# Estimates from a network trained on simulations for real and hypothetical materials (not calculations)

Formula & Symmetry & Method & Result \\
\hline
ordered Cs$_2$KSb$_{0.5}$As$_{0.5}$ & P-6m2 & ML-HSE06 & estimated least direct gap with spin-orbit coupling 0.60 eV \\
CuInSnS$_4$ (copper indium tin sulfide) & Imma & ML-r²SCAN & mean phonon frequency 196 cm-1 \\